Surrogate-model predictions

Fd-3m LaMg2(100) on P4/nmm LaCuOSe(102) | ML-r2SCAN+rVV10 (remark: this method failed a lab check: work of separation) | work of separation per unit area: 1.33 J/m2
I-42m Ag2BaGeS4(001) on Cmcm CaSO4(010) | ML-r2SCAN+rVV10 | work of separation per unit area: 0.56 J/m2
P63/mmc Mo2GaC(0001) on P-62m TaN(10-11) | ML-r2SCAN+rVV10 | work of separation per unit area: 4.41 J/m2
R-3m RbLuSe2(0001) on R-3m KNdS2(0001) | ML-r2SCAN+rVV10 | work of separation per unit area: 1.18 J/m2
Zr(0001) on SrMoO4(001) (scheelite structure) | ML-r2SCAN+rVV10 (remark: this method failed a lab check: a work of adhesion's change between two substrates) | interface separation energy: 2.2 J/m2
Ti2AlN(10-10)/TiH2(112) | ML-r2SCAN+rVV10 | work of separation per unit area: 2.66 J/m2
RuAl(111)/Fe2B(001) | ML-r2SCAN+rVV10 | work of separation per unit area: 4.61 J/m2
Ce(111)–IrO2(101) interface | ML-r2SCAN+rVV10 (remark: this method has passed no lab check, and failed one on pairs that react) | interface separation energy: 5.58 J/m2